At the ML-r2SCAN+rVV10 with HSE06 band edges level, a KPrS2(10-11) [R-3m]/Li2O(111) [Fm-3m] heterostructure, lattice match 2 (remark: 4f levels left out) shows a valence offset (film less substrate) of -0.29 eV.

According to ML-r2SCAN+U, Fe2HfDy6Ca3O17 in No. 36 has a bulk modulus of 139 GPa.